Machine-learning estimates, not calculations

monoclinic HfO2 (space group P21/c), Cu on Hf's site next to Mn on Hf's site by surrogate HSE06 (remark: shallow levels aren't counted) → ε(-5/-6) − E_V 5.66 eV